crystal	theory	remark	valence band lineup (first layer measured from the second layer) [eV]
ZnSSe (87.5% Se)/In0.875Al0.125As0.0625P0.9375 interface grown on ZnS0.3125Se0.6875(001)	ML-HSE06 + spin-orbit coupling	this method failed a lab check	-0.63
InP/InAs0.875P0.125 on GaAs(001)	ML-HSE06 + spin-orbit coupling	this method failed a lab check	-0.57